Approximate values: calculated results with some random noise added.

With the approximate r²SCAN functional, the dopant energy on the Si lattice site in the third Si atomic layer from the interface, relative to the primary interface site for lead substituted for germanium or silicon at the interface of Si0.5Ge0.5 grown on Si(110) (1.19×10¹⁴/cm²) (remark: the alloy is an ordered stand-in) works out to about 0.02 eV.
With the approximate HSE06 functional, the metastable (2+/+) defect level below the bottom of the conduction band for Si_Ge-N_O in rutile GeO2 (P42/mnm, no. 136) works out to about 2.98 eV.
Question: For a Σ27(115) grain boundary in Ir, second form, with H for its tight atom, what is the energy of segregation per defect in approximate HSE06 (Ansatz, on a learned potential's structure, mesh ang: 32)? Answer: about -0.64 eV.
Approximate r2SCAN+rVV10 with HSE06 band edges predicts the valence band offset ΔEv (positive if lower in AgScO2) for a Ge2ON2 (110) (Cmc21)/AgScO2 (0001) (R-3m) stack to be about -2.2 eV.
Evaluating the ΔE_seg (bulk reference) for the Sn dopant occupying Si site 2 in plane 2 of an amorphous Hf0.50Si0.50 contact to Si (1 Hf and 4 Si nearest neighbors, sample 3) with approximate HSE06 + spin-orbit coupling gives -0.27 eV.
Evaluating the ΦBn shift for substitutional B on Si site 1 (1 Ti, 1 Ge and 3 Si neighbors) in plane 1 of the amorphous Ti0.50(Si,Ge)0.50/Si0.5Ge0.5 interface (sample 1) with approximate r2SCAN (VASP, relaxed) gives about 0.2 eV.
Q: What is the approximate HSE06 Eb (neutral pair from neutral constituents, positive = bound) for Y_Ca-La_Ca in fluorite CaF2 (remark: the host may rearrange around La_Ca–Y_Ca(0))? A: 1.4 eV.
If you need the (-/3-) defect level above the top of the valence band for Mg on Si's site next to interstitial K in α-quartz SiO2 (P3221) (remark: the host may rearrange around Mg_Si–K_i(-3); Mg_Si–K_i(-3) may not be converged; at or just beyond a band edge in HSE06), approximate r²SCAN gives 7.4 eV.
According to approximate r²SCAN, the migration barrier for 3D diffusion for diffusion of interstitial S in garnet Y3Al5O12 (q=+2) equals 1.2 eV.
The table lists the approximate r²SCAN acceptor ionization energy (0/-) for Ga_Sn in rutile SnO2 as about 0.50 eV.
When C2/c Nb2O5(100) on R-3m RbDyS2(10-14) (remark: 4f levels left out) is treated with approximate r2SCAN+rVV10 with HSE06 band edges, the conduction band offset ΔEc (positive if lower in RbDyS2) is about -1.95 eV.
This section concerns Os-doped Ru at 400 K, whose segregation energy at the most favorable site in approximate r²SCAN is about 0.05 eV.
Property: Eb (EF at the VBM, positive = bound); system: Sn_Ge-Sn_Ge in α-Ge; approximate HSE06 value: about 0.3 eV.
Method: approximate HSE06; property: (+/0) defect level above the top of the valence band; structure: V_Al-O_N in wurtzite AlN (P63mc, no. 186); value: 1.53 eV.
The Eb (neutral pair from neutral constituents, positive = bound) obtained with approximate HSE06 for Hf on In's site next to Mg on In's site in bixbyite In2O3 (Ia-3) is 1.9 eV.
According to approximate r²SCAN, the segregation energy from bulk Al0.25Ga0.75As for In incorporated on Al or Ga sites at the Al0.25Ga0.75As/GaAs(001) heterojunction interface (1.56×10¹⁴/cm²) equals -0.05 eV.
For the valence band offset ΔEv (positive if lower in Al0.5625Ga0.4375As0.5625Sb0.4375) of the Ga0.375In0.625As/Al0.5625Ga0.4375As0.5625Sb0.4375 heterojunction on InP(001), approximate HSE06 + spin-orbit coupling yields about -0.04 eV.
The short answer is that the approximate r²SCAN vacancy formation energy (VFE) for the Mo–vacancy pair moving on the Ta sublattice in bcc Ta is about 2.64 eV.
